ML estimates for possibly hypothetical materials:

Calculations on CaRh₂B₂C (I4/mmm, No. 139) with ML-r2SCAN, from the Fermi surface yield a mean free-carrier plasma frequency ωpl of 4.78 eV.